README: all listed values are machine-learned estimates of what the stated method would give and should not be cited as calculations or measurements. Some random noise has been added.

For reference, the estimated HSE06 binding energy (cost of moving the two defects far apart, all species neutral) for the 1NN complex of Zr on the Mg sublattice with one Pd atom in an interstitial position in rock-salt MgO is about 1.91 eV.
In the estimated HSE06 description of a defect pair in rutile TiO2 with Bi substituting for Ti next to an empty O lattice site, the complex binding energy (sum of the two neutral formation energies minus that of the neutral pair) is 1.9 eV.
The estimated HSE06 functional places the neutral-state binding energy for a complex of Nb at a site normally held by Sn and an extra Pt atom between lattice sites at nearest-neighbour separation in litharge-type SnO at 2.0 eV.
For a complex of one Mn atom in place of a host Si atom and S on the C sublattice at nearest-neighbour separation in SiC (F-43m) (remark: all defects neutral), estimated HSE06 gives the pair binding energy as 3.2 eV.
For one Au atom in an interstitial position and substitutional Cr on the B site in adjacent positions in the cubic BN lattice, the neutral-state binding energy expected from estimated HSE06 is 2.53 eV.
Estimated HSE06 predicts the binding energy (energy released when two neutral defects form a neutral pair) for the nearest-neighbour pair of a single Be atom replacing W and the Pt-on-W substitution in bulk 2H-WSe2 to be 1.3 eV.
Entry for Zn at a site normally held by Ga and Cl occupying one N site side by side in GaN (P63mc) (remark: all defects neutral): estimated HSE06 binding energy = 4.1 eV.
Turning to Be occupying one Hf site next to one vanadium atom in place of a host Hf atom in hafnon, HfSiO4 (remark: all defects neutral), the estimated HSE06 binding energy amounts to 5.5 eV.
Applied to the N_O substitutional defect and the Sb-on-O substitution in adjacent positions in the α-quartz SiO2 lattice, estimated HSE06 gives the neutral-state binding energy as about 1.42 eV.
System: one Mn atom in place of a host Si atom next to the Sn_Si substitutional defect in hafnon, HfSiO4 (remark: all defects neutral); functional: estimated HSE06; pair binding energy: 0.9 eV.
